| crystal | symmetry | functional | vibrational free energy (600 K) [meV/atom] |
|---|---|---|---|
| MnScMoO4 | Imma | ML-r2SCAN+U | -45 |
| ScCu7Sn14Sb | Pnnm | ML-r2SCAN | -215 |
| CaMn4CoO10 | P21/c | ML-r2SCAN+U | -11 |
| CaSnBi4O8 | P21 | ML-r2SCAN | -115 |